These calculated values have been blurred a little, so none is exact

A titanium atom occupying a magnesium lattice site paired with a nitrogen atom occupying an oxygen lattice site in cubic MgO (magnesium oxide) (#225) was studied in approximate HSE06 hybrid DFT, where its E_bind ((N_O-Ti_Mg)^{••} formed from N_O^{×} + Ti_Mg^{••}, positive = bound) equals 0.45 eV. Within approximate HSE06 hybrid DFT, a zinc vacancy defect paired with a silver atom occupying a zinc lattice site in wurtzite zinc oxide (#186) is found to have an E_bind (neutral defects, positive = bound) of 0.3 eV. A magnesium atom occupying a zirconium lattice site paired with a magnesium atom occupying a zirconium lattice site in baddeleyite (zirconia) was studied in approximate HSE06 hybrid DFT, where its E_bind ((Mg_Zr-Mg_Zr)′′ formed from Mg_Zr′′ + Mg_Zr^{×}, positive = bound) equals 0.76 eV. Within approximate HSE06 hybrid DFT, a strontium atom occupying a hafnium lattice site paired with an aluminum atom occupying a hafnium lattice site in baddeleyite-type hafnium oxide (remark: the host may rearrange around Al_Hf–Sr_Hf(0); the host may rearrange around Sr_Hf(0)) is found to have an E_bind ((Al_Hf-Sr_Hf)^{×} formed from Al_Hf^{×} + Sr_Hf^{×}, positive = bound) of 1.78 eV. A gallium atom occupying an aluminum lattice site paired with a beryllium atom occupying an aluminum lattice site in 2H-aluminum nitride was studied in approximate HSE06 hybrid DFT, where its E_bind ((Be_Al-Ga_Al)^{×} formed from Be_Al^{×} + Ga_Al^{×}, positive = bound) equals -0.22 eV. Within approximate HSE06 hybrid DFT, the hydrogen interstitial paired with a nitrogen atom occupying a carbon lattice site in 3C-silicon carbide is found to have an E_bind (Fermi level in the middle of the gap, positive = bound) of -0.11 eV. Within approximate HSE06 hybrid DFT, Sc on Hf's site next to Si on Hf's site in HfZrO4 (Pc) (an ordered alloy) is found to have an E_bind (neutral defects, positive = bound) of 0.25 eV. Within approximate HSE06 hybrid DFT, the fluorine interstitial paired with a substitutional antimony atom in diamond-cubic germanium is found to have an E_bind ((Sb_Ge-F_i)^{×} formed from Sb_Ge^{•} + F_i′, positive = bound) of 0.67 eV. A hafnium atom occupying a silicon lattice site paired with a carbon atom occupying a silicon lattice site in β-silicon nitride was studied in approximate HSE06 hybrid DFT (remark: some electrons of C_Si–Hf_Si(-4) may be the host's own; C_Si–Hf_Si(-4) may not be converged; C_Si(-4) can rearrange into a lower defect; some electrons of C_Si(-4) may be the host's own; C_Si(-4) may not be converged; some electrons of Hf_Si(-2) may be the host's own), where its E_bind (Fermi level at the conduction band minimum, positive = bound) equals 0.7 eV. Within approximate HSE06 hybrid DFT, a gallium atom occupying a germanium lattice site paired with a fluorine atom occupying an oxygen lattice site in tetragonal germanium dioxide is found to have an E_bind (Fermi level at the conduction band minimum, positive = bound) of 0.72 eV. The chromium interstitial paired with a substitutional aluminum atom in diamond cubic silicon was studied in approximate HSE06 hybrid DFT, where its E_bind (neutral defects, positive = bound) equals 1.75 eV. Within approximate HSE06 hybrid DFT, In on Ga's site next to Mg on Ga's site in β-Ga2O3 (C2/m) is found to have an E_bind (neutral defects, positive = bound) of -0.15 eV. The hydrogen interstitial paired with a silicon atom occupying a scandium lattice site in cubic scandium oxide (#206) was studied in approximate HSE06 hybrid DFT, where its E_bind ((Si_Sc-H_i)^{×} formed from Si_Sc^{•} + H_i′, positive = bound) equals 0.18 eV. The hydrogen interstitial paired with a phosphorus atom occupying a sulfur lattice site in molybdenite (molybdenum disulfide) (#194) was studied in approximate HSE06 hybrid DFT, where its E_bind ((P_S-H_i)^{×} formed from P_S′ + H_i^{•}, positive = bound) equals 1.71 eV. F on O's site next to Mg on Al's site in α-Al2O3 (R-3c) was studied in approximate HSE06 hybrid DFT, where its E_bind (Fermi level at the conduction band minimum, positive = bound) equals 0.12 eV. Within approximate HSE06 hybrid DFT, antisite zinc on the gallium sublattice paired with a tin atom occupying a gallium lattice site in monoclinic InGaZnO4 (IGZO) (#10) (alloy in an ordered configuration) is found to have an E_bind (Fermi level at the conduction band minimum, positive = bound) of 0.41 eV.